- amorphous In0.58Zn0.27Si0.15O1.44: ML-r2SCAN+rVV10 (remark: a learned potential made the glass) formation energy -1.94 eV per atom
- amorphous Zr61Ti23Al16 oxide: ML-r2SCAN+rVV10 (remark: a learned potential made the glass) formation energy -3.52 eV per atom
- amorphous Te0.72S0.14P0.09Ge0.05: ML-r2SCAN+rVV10 (remark: a learned potential made the glass) formation energy 0.08 eV per atom
- amorphous Si60Al23Ta17 oxide: ML-r2SCAN+rVV10 (remark: a learned potential made the glass) formation energy -2.99 eV per atom